crystal; symmetry; system; functional; VBM depth below vacuum [eV]
Sc2OCl2 (100) surface; C2/m; from the bulk band edges; ML-HSE06; 4.37
ScLu3O6 (111) surface; Ia-3; from the bulk band edges; ML-r2SCAN; 6.22
FeCaBaF7 (001) surface; P2/c; from the bulk band edges; ML-r2SCAN+U; 7.45
Ga2NiGeO6 (010) surface; C2/c; from the bulk band edges; ML-r2SCAN+U; 7.10
Ga(SO4)F; C2/c; (10-1) surface, from the bulk band edges; ML-r2SCAN+U; 9.62
PdV2Li8O10 (20-5) surface; C2/m; from the bulk band edges; ML-HSE06; 5.73
Mg5TeSe3S (111) surface; P1; from the bulk band edges; ML-r2SCAN; 6.22
InMg2SbN4 (010) surface; Pmn2_1; from the bulk band edges; ML-r2SCAN; 5.29
LuMn2Co2NiO8; C2; (001) surface, from the bulk band edges; ML-HSE06; 5.36
ScCdYTe4 (011) surface; Imma; from the bulk band edges; ML-r2SCAN; 4.61
HfSnGeOsS5; P213; (110) surface, from the bulk band edges; ML-HSE06; 5.39
Co2SnSrF8 (011) surface; P1; from the bulk band edges; ML-HSE06; 6.48